# Surrogate-model predictions for known or invented materials (not first-principles results)

We ran an ML model of a dielectric-dependent hybrid + SOC on the interface of SrTi0.75Hf0.25O3 with Sr0.5Ba0.5TiO3, strained to NdScO3 (001) (remark: this method failed a lab check) and found that its Ev(SrHf0.25Ti0.75O3) - Ev(Ba0.5Sr0.5TiO3) is -0.25 eV.
We ran an ML model of a dielectric-dependent hybrid + SOC on BaZr0.25Ti0.75O3/Ba0.5Pb0.5SnO3 on SrZrO3(001) (remark: this method failed a lab check) and found that its Ev(BaZr0.25Ti0.75O3) - Ev(Ba0.5Pb0.5SnO3) is 0.18 eV.
We ran an ML model of a dielectric-dependent hybrid + SOC on the interface of AgTaO3 with CaTiO3, strained to KTa0.25Sb0.75O3 (001) (remark: this method failed a lab check) and found that its Ev(AgTaO3) - Ev(CaTiO3) is 0.50 eV.
We ran an ML model of a dielectric-dependent hybrid + SOC on β-AlIn0.5Ga0.5O3/β-Al0.25In0.5Ga1.25O3 on β-AlGaO3(001) (remark: this method failed a lab check) and found that its Ev(β-AlIn0.5Ga0.5O3) - Ev(β-Al0.25In0.5Ga1.25O3) is -0.17 eV.
We ran an ML model of a dielectric-dependent hybrid + SOC on the interface of β-In0.25Al0.75GaO3 with β-AlGaO3, strained to β-Al1.5Ga0.5O3 (−201) (remark: this method failed a lab check) and found that its Ev(β-Al0.75In0.25GaO3) - Ev(β-AlGaO3) is 0.34 eV.
We ran an ML model of a dielectric-dependent hybrid + SOC on KNbO3/SrZrO3 on Ba0.5Sr0.5TiO3(001) (remark: this method failed a lab check) and found that its Ev(KNbO3) - Ev(SrZrO3) is 0.42 eV.
We ran an ML model of a dielectric-dependent hybrid + SOC on the interface of β-Al0.5In0.25Ga1.25O3 with β-AlGaO3, strained to β-AlGaO3 (010) (remark: this method failed a lab check) and found that its Ev(β-Al0.5In0.25Ga1.25O3) - Ev(β-AlGaO3) is 0.17 eV.
We ran an ML model of a dielectric-dependent hybrid + SOC on the interface of β-Ga1.5In0.5O3 with β-Al1.5In0.25Ga0.25O3, strained to β-Al0.25Ga1.75O3 (001) (remark: this method failed a lab check) and found that its Ev(β-In0.5Ga1.5O3) - Ev(β-Al1.5In0.25Ga0.25O3) is 0.45 eV.
We ran an ML model of a dielectric-dependent hybrid + SOC on the interface of BaGe0.5Ti0.5O3 with LaScO3, strained to Ba0.5Pb0.5SnO3 (001) (remark: this method failed a lab check) and found that its Ev(BaTi0.5Ge0.5O3) - Ev(LaScO3) is 0.22 eV.
We ran an ML model of a dielectric-dependent hybrid + SOC on the interface of BaTi0.75Hf0.25O3 with KNbO3, strained to KTaO3 (001) (remark: this method failed a lab check) and found that its Ev(BaHf0.25Ti0.75O3) - Ev(KNbO3) is -0.06 eV.
We ran an ML model of a dielectric-dependent hybrid + SOC on the interface of PbHfO3 with LaIn0.5Ga0.5O3, strained to LaAl0.5Y0.5O3 (001) (remark: this method failed a lab check) and found that its Ev(PbHfO3) - Ev(LaGa0.5In0.5O3) is 0.91 eV.
We ran an ML model of a dielectric-dependent hybrid + SOC on Ba0.5Sr0.5TiO3/LaLuO3 on PbSn0.5Ti0.5O3(001) (remark: this method failed a lab check) and found that its Ev(Ba0.5Sr0.5TiO3) - Ev(LaLuO3) is -0.13 eV.
We ran an ML model of a dielectric-dependent hybrid + SOC on β-Al0.75Ga1.25O3/β-In0.25Ga1.75O3 on β-AlIn0.25Ga0.75O3(001) (remark: this method failed a lab check) and found that its Ev(β-Al0.75Ga1.25O3) - Ev(β-In0.25Ga1.75O3) is -0.07 eV.
When the interface of AgNbO3 with LaSc0.75Al0.25O3, strained to NaSbO3 (001) is calculated with an ML model of a dielectric-dependent hybrid + SOC (remark: this method failed a lab check), the Ev(AgNbO3) - Ev(LaAl0.25Sc0.75O3) is 0.94 eV.
When the interface of β-Ga1.75In0.25O3 with β-Ga1.5In0.5O3, strained to β-Al0.25In0.25Ga1.5O3 (001) is calculated with an ML model of a dielectric-dependent hybrid + SOC (remark: this method failed a lab check), the Ev(β-In0.25Ga1.75O3) - Ev(β-In0.5Ga1.5O3) is -0.09 eV.
We ran an ML model of a dielectric-dependent hybrid + SOC on the interface of β-In0.25Al0.75GaO3 with β-AlGaO3, strained to β-Al1.5Ga0.5O3 (001) (remark: this method failed a lab check) and found that its Ev(β-Al0.75In0.25GaO3) - Ev(β-AlGaO3) is 0.17 eV.
When the interface of β-In0.5Al0.5GaO3 with β-Ga1.5In0.5O3, strained to β-Al0.25Ga1.75O3 (−201) is calculated with an ML model of a dielectric-dependent hybrid + SOC (remark: this method failed a lab check), the Ev(β-Al0.5In0.5GaO3) - Ev(β-In0.5Ga1.5O3) is 0.08 eV.
When Sr0.5Ca0.5HfO3/SrSnO3 on KNbO3(001) is calculated with an ML model of a dielectric-dependent hybrid + SOC (remark: this method failed a lab check), the Ev(Sr0.5Ca0.5HfO3) - Ev(SrSnO3) is 0.26 eV.
When SrSnO3/SrZrO3 on KTa0.5Nb0.5O3(001) is calculated with an ML model of a dielectric-dependent hybrid + SOC (remark: this method failed a lab check), the Ev(SrSnO3) - Ev(SrZrO3) is -0.24 eV.
We ran an ML model of a dielectric-dependent hybrid + SOC on the interface of Ca0.5Pb0.5Zr0.5Hf0.5O3 with LaY0.5Al0.5O3, strained to La0.5Bi0.5In0.5Y0.5O3 (001) (remark: this method failed a lab check) and found that its Ev(Ca0.5Pb0.5Zr0.5Hf0.5O3) - Ev(LaAl0.5Y0.5O3) is 0.85 eV.
We ran an ML model of a dielectric-dependent hybrid + SOC on the interface of La0.5Y0.5Al0.25Ga0.75O3 with KNb0.25Ta0.75O3, strained to LaScO3 (001) (remark: this method failed a lab check) and found that its Ev(La0.5Y0.5Al0.25Ga0.75O3) - Ev(KTa0.75Nb0.25O3) is -0.12 eV.
When La0.5Y0.5ScO3/K0.5Na0.5Ta0.25Nb0.75O3 on LaScO3(001) is calculated with an ML model of a dielectric-dependent hybrid + SOC (remark: this method failed a lab check), the Ev(La0.5Y0.5ScO3) - Ev(K0.5Na0.5Ta0.25Nb0.75O3) is -0.27 eV.
When the interface of PbSnO3 with Pb0.5Sr0.5SnO3, strained to La0.5Bi0.5In0.5Y0.5O3 (001) is calculated with an ML model of a dielectric-dependent hybrid + SOC (remark: this method failed a lab check), the Ev(PbSnO3) - Ev(Sr0.5Pb0.5SnO3) is 0.13 eV.
When the interface of Ag0.5K0.5TaO3 with SrSnO3, strained to LaScO3 (001) is calculated with an ML model of a dielectric-dependent hybrid + SOC (remark: this method failed a lab check), the Ev(K0.5Ag0.5TaO3) - Ev(SrSnO3) is 0.75 eV.